Estimates, from a fitted model

# ML-estimated band gap [electron-volts]; ML-estimated total thermal conductivity [W/(m K)]; ML-estimated low-frequency dielectric constant; ML-estimated melting point [kelvins]; ML-estimated Young modulus [GPa]
Sc<sub>2</sub>Se<sub>0.52</sub>Te<sub>2.48</sub> 0.66 1.7 21.2 1651 65
K0.2Na0.8B15 0.37 43 11.2 2071 294
Tb<sub>3</sub>GaCoSe<sub>7</sub> 1.19 1.0 15.4 1468 75
Ga2GeSe 1.17 5.3 15.3 960 81
SnS<sub>0.97</sub>O<sub>0.03</sub>Se 1.52 3.0 15.6 895 48.6
EuErNiTe<sub>3</sub> 0.78 1.0 16.4 1441 58
Sm2FeMnO6 (space group P21/c) 1.16 2.7 21.5 1982 178
Cs2Tb2Bi2Te4O15 3.03 0.9 17.9 1288 58
KSiP<sub>3</sub>O<sub>10</sub> 7.95 2.7 5.4 1090 85
Li<sub>2</sub>SrSn<sub>3</sub>O<sub>8</sub> 4.11 3.0 13.7 1779 167
MgTa<sub>2</sub>Pb<sub>3</sub>O<sub>9</sub> 3.68 1.5 117 1596 154
Sm4CrFeSn2O13 2.43 2.6 20.0 1984 203
Cl6 Ho1 K3 6.58 1.2 6.0 1010 22.0
Gd<sub>4</sub>TiTe<sub>0.8</sub>Se<sub>3.2</sub>O<sub>4</sub> 0.31 1.5 26.5 1822 89
NiS<sub>0.6</sub>N<sub>1.4</sub> 1.34 14 10.3 1025 157
Ga<sub>0.6</sub>OsP<sub>1.4</sub> 0.81 7.1 23.6 1575 250